ML-HSE06 + spin-orbit coupling predicts that the In0.125Ga0.875As0.125Sb0.875–In0.5Ga0.5As0.9375Sb0.0625 heterointerface on a (001) AlAs substrate (remark: this method failed a lab check) has a valence-band edge of In0.125Ga0.875As0.125Sb0.875 above that of In0.5Ga0.5As0.9375Sb0.0625 of 0.79 eV. ML-r2SCAN+rVV10 gives MgSn2Se4 (P-6) a formation energy from the elements of -0.65 eV per atom. ML-r2SCAN with hybrid band edges predicts that Si0.6Zn0.4O1.6 on a SiGe substrate (remark: a learned potential made the glass; this method failed a lab check) has a conduction-band edge of Si0.6Zn0.4O1.6 above that of SiGe of 1.82 eV. ML-r2SCAN meta-GGA predicts that a film of ErAs on H-terminated diamond (100) has a specific interface energy γi of 1.61 J m-2. ML-r2SCAN+rVV10 with HSE06 band edges gives the SrS (100)/RuS2 (100) heterojunction, lattice match 2 a valence-band edge of SrS above that of RuS2 of -0.22 eV. ML-r2SCAN+D3 predicts that amorphous Te0.5P0.27As0.15Sb0.08 (remark: a learned potential made the glass) has an estimated Eg excluding tail states of 0.97 eV. ML-r2SCAN+rVV10 predicts that C24H38Nb4NiO4P2S4 (P-1) has an estimated band-gap energy of 1.60 eV. ML-r2SCAN meta-GGA predicts that a (21-2)-oriented LiSb(BO3)2 surface (P2_1/c) (from the bulk band edges) has a valence band maximum below the vacuum level of 8.37 eV. ML-r2SCAN with hybrid band edges gives B0.6Dy0.4O1.5 on a 4H-SiC substrate (remark: a learned potential made the glass; this method failed a lab check; 4f levels left out) a conduction-band edge of B0.6Dy0.4O1.5 above that of 4H-SiC of 1.69 eV. ML-HSE06 hybrid DFT gives an oxygen self-interstitial (O_{i}) in CaAgSnSbO6 (P2_1/m) (remark: further charges may be stable) a trap level Et − Ev (−1/0) of 1.53 eV. ML-r2SCAN meta-GGA gives Rb3La2PS2O5 (Pm) an average electron effective mass of 1.17 m₀. ML-HSE06 hybrid DFT predicts that amorphous Si0.75La0.17Ta0.08O1.96 (remark: a learned potential made the glass) has an estimated Eg including tail states of 5.61 eV.